Learned estimates of DFT results for materials that may not exist (not first-principles results)

Hf2Si deposited on InAlP2(110) | ML-r2SCAN meta-GGA | interface energy: 0.62 J/m²